Calculated results with some random noise added

Calculations on C replacing Al next to N replacing O in alpha-Al₂O₃ with approximate DFT-HSE06 yield a pair binding energy (isolated defects minus complex) for neutral pair from neutral constituents of 4.73 eV.